{"compound": "BPS4", "space_group": "I222", "system": "Al on S's site", "method": "ML-HSE06", "remark": "further charges may be stable", "(0/-) acceptor level above the valence band [eV]": 2.23}
{"compound": "hexagonal titanium diboride", "space_group": "P6/mmm", "method": "ML-PBEsol", "electrical resistivity at 300 K [uOhm cm]": 5.9}
{"compound": "monoclinic C₃H₁₂Ag₂Br₂N₆O₃", "space_group": "P2/c", "method": "ML-r2SCAN+rVV10", "formation energy from the elements [eV per atom]": -0.47}
{"compound": "tetragonal LiHfGe₂", "space_group": "P4/nmm", "method": "ML-PBEsol", "compression modulus [GPa]": 89}
{"compound": "YAgS2", "space_group": "P-421m", "system": "(001) surface", "method": "ML-r2SCAN", "ionization potential (IP) [eV]": 5.60}
{"compound": "amorphous 95.3SiO₂·3.1La₂O₃·1.6Ta₂O₅", "method": "ML-r2SCAN", "remark": "a learned potential made the glass", "formation energy E_f [eV per atom]": -2.97}
{"compound": "hexagonal Sc₂InN₃", "space_group": "P6₃/mcm", "system": "nitrogen antisite on the indium site", "method": "ML-HSE06", "remark": "further charges may be stable", "(+/0) donor level above the valence band [eV]": 0.79}
{"compound": "rhombohedral TaCrC₂", "space_group": "R3̄m", "method": "ML-PBEsol", "compression modulus [GPa]": 306}
{"compound": "hexagonal Cs₃IrN₃", "space_group": "P6₃/m", "method": "ML-r2SCAN+rVV10", "me* [m_0]": 3.7}
{"compound": "BaAg₅ (101̄0) (P6/mmm)/HfRu (110) (Pm3̄m) interface", "method": "ML-r2SCAN+rVV10", "remark": "this method failed a lab check", "work of separation (WoS) [J m-2]": 2.52}
{"compound": "a-Lu₅₀Ga₁₇Se₃₃", "method": "ML-r2SCAN", "remark": "a learned potential made the glass", "static dielectric constant ε0": 16.4}
{"compound": "rhombohedral SrCuAu₂", "space_group": "R3̄m", "method": "ML-r2SCAN", "compression modulus [GPa]": 68}
{"compound": "amorphous Nb57Al43 oxide", "method": "ML-r2SCAN+rVV10", "remark": "a learned potential made the glass", "mass density [g/cm3]": 4.03}
{"compound": "Si/Ga₀.₆Si₀.₄O₁.₂₄N₀.₃₁ interface", "method": "ML-r2SCAN with hybrid band edges", "remark": "a learned potential made the glass; this method failed a lab check", "electron tunneling barrier [eV]": 0.43}
{"compound": "cubic Tl₂CoF₆", "space_group": "F4̄3m", "system": "(211) facet, from the bulk band edges", "method": "ML-r2SCAN", "ionization potential (IP) [eV]": 7.59}
{"compound": "Sb on ZnSe(001)", "method": "ML-r2SCAN", "specific interfacial energy [J m-2]": 0.67}